Approximate values from a learned model for known or invented materials (not first-principles results)

## LaCoP (I41md, no. 109)
ML-r2SCAN results
estimated band gap: 0.00 eV